Formula; Space group; Theory; Cohesive energy [eV/atom]
Ti5Al6VC7; P-3m1; ML-r2SCAN meta-GGA; 6.05